# Estimates from a network trained on simulations for materials that may not exist

According to ML-DFT-HSE06, barium incorporated on the strontium sublattice in strontium magnesium germanide (SrMgGe) in #62 (remark: further charges may be stable) has an E(+1/0) - E_VBM of 0.0 eV.